Approximate values from a learned model for possibly hypothetical materials.

When Ag5Cu4O12Sn (R-3m) is calculated with ML-r2SCAN+U, the formation energy per atom is -0.60 eV per atom. When the (001) face of O4SiSr2 (Pnma) (from the bulk band edges) is calculated with ML-HSE06, the IP is 5.31 eV. We ran ML-r2SCAN with HSE06 band edges on Cl on O's site in BaCO3 (Pmmn) (in the growth that favours it most) (remark: further charges may be stable) and found that its formation energy with the Fermi level at midgap is 3.52 eV. When Y2Bi2Ir3O12 (Fd-3m) is calculated with ML-r2SCAN, the predicted band gap Eg is 0.00 eV. When BiCa8In16Pd6Sn2 (C2/m) is calculated with ML-r2SCAN, the predicted band gap Eg is 0.00 eV. When As4CrIr3La2 (P-4m2) is calculated with ML-r2SCAN, the free-carrier plasma frequency is 2.94 eV. We ran ML-r2SCAN with HSE06's shift on amorphous silver-germanium-selenium-sulfur (6 at.% Ag, 11 at.% Ge, 67 at.% Se and 16 at.% S) (remark: a learned potential made the glass; this method failed a lab check) and found that its predicted Tauc gap is 1.34 eV. We ran ML-r2SCAN with hybrid band edges on a-TaTe1.52N0.65/GaN (remark: a learned potential made the glass; this method failed a lab check) and found that its conduction-band offset ΔEc (Ta1Te1.52N0.65 relative to GaN) is 0.78 eV. We ran ML-r2SCAN on a neutral Hf vacancy in HoHf3Zr9TaC8 (Fmm2) (Hf-rich) and found that its E_form is 4.91 eV. We ran ML-r2SCAN with hybrid band edges on amorphous In0.6Ta0.4O1.38N0.35 on 4H-SiC (remark: a learned potential made the glass; this method failed a lab check) and found that its conduction-band offset ΔEc (In0.6Ta0.4O1.38N0.35 relative to 4H-SiC) is -1.26 eV. When the (100) surface of PbBi4Ge5O18 (P1) is calculated with ML-r2SCAN, the surface formation energy is 0.71 J m⁻². We ran ML-r2SCAN on KBe2(BO3)F2 (R-3c) (at 300 K) and found that its isotopically pure lattice thermal conductivity is 3.5 W/mK. When O9Sr3W2 (R-3c) is calculated with ML-HSE06, the predicted band gap Eg is 4.99 eV. We ran ML-r2SCAN on Co2Ta3Zn (P4/mmm) and found that its free-carrier plasma frequency is 3.60 eV. When cubic K2O(110) with a cubic GaAs(110) overlayer is calculated with ML-r2SCAN+rVV10 (remark: this method failed a lab check), the separation work is 1.18 J m⁻². When GeAs2 (Pnma) (temperature: 300) is calculated with ML-r2SCAN, the average LTC at 300 K excluding isotope scattering, from r2SCAN Boltzmann transport calculations is 13.0 W/mK. When Sr(001) on B-ended ZrB2(0001) (aluminium diboride structure) is calculated with ML-r2SCAN+rVV10 (remark: this method failed a lab check), the ideal work of separation (W_sep) is 3.22 J m⁻². We ran ML-RPBE on the (01-12) face of Gd2Ni3Si (R-3m) and found that its ΔE_HCOO* (RPBE) is -3.04 eV. We ran ML-r2SCAN on amorphous aluminum-tellurium-sulfur (12 at.% Al, 33 at.% Te and 55 at.% S) (remark: a learned potential made the glass) and found that its DC dielectric constant is 17.7. When a-Ge0.9Y0.1O1.95/4H-SiC is calculated with ML-r2SCAN with hybrid band edges (remark: a learned potential made the glass; this method failed a lab check), the conduction-band offset ΔEc (Ge0.9Y0.1O1.95 relative to 4H-SiC) is 0.02 eV. When the junction between Cd0.3125Hg0.6875Te and Cd0.5Hg0.5Te, strained to CdTe (110) is calculated with ML-HSE06 + SOC (remark: this method failed a lab check), the conduction band offset ΔEc (positive if lower in Hg0.6875Cd0.3125Te) is 0.23 eV. When amorphous Si51Zn35Al14 oxide is calculated with ML-r2SCAN (remark: a learned potential made the glass), the DC dielectric constant is 6.74. When tetragonal Hf3Ge(100) with a body-centered cubic Na(100) overlayer is calculated with ML-r2SCAN+rVV10 (remark: this method failed a lab check), the separation work is 1.19 J m⁻². When Sn4U7 (C2/m) is calculated with ML-r2SCAN+rVV10, the formation energy per atom is -0.20 eV per atom. We ran ML-r2SCAN+rVV10 on a-Zr-K-Nb-O (cation ratio Zr:K:Nb = 67:19:14) (remark: a learned potential made the glass) and found that its formation energy E_f is -3.39 eV per atom. We ran ML-r2SCAN+rVV10 with HSE06 band edges on Im-3m Cs(100) on I-42d AgInSe2(101) (remark: this method failed a lab check) and found that its φBn is -0.34 eV. When tetragonal Ca3BN3(110) with a zircon GdVO4(110) overlayer, fit 2 is calculated with ML-r2SCAN+rVV10 (remark: this method failed a lab check), the separation work is 1.03 J m⁻². When NpO4Pu (R-3m) is calculated with ML-r2SCAN, the electron effective mass m* is 5.5 m0. We ran ML-r2SCAN with HSE06 band edges on a substitutional Ta impurity at the Bi site (TaBi) in B4BaBi2O10 (P21/c) (remark: further charges may be stable) and found that its (0/-) charge transition level above the VBM is 4.06 eV. We ran ML-r2SCAN with HSE06 band edges on GaN(0001) covered by ScNi2Ga (remark: this method failed a lab check) and found that its φBn is 0.92 eV. We ran ML-RPBE on the (001) surface of PrCo2Al (Pmma) and found that its H adsorption energy (RPBE) is -0.40 eV. We ran ML-r2SCAN+rVV10 on the (100) face of BiS2 (P21) and found that its IP is 5.36 eV.